Crystal, Space group, System, Theory, Ionization energy [eV]
tetragonal CH4, "I-42m, no. 121", "(001) slab, from the bulk band edges", ML-DFT-r2SCAN, 7.47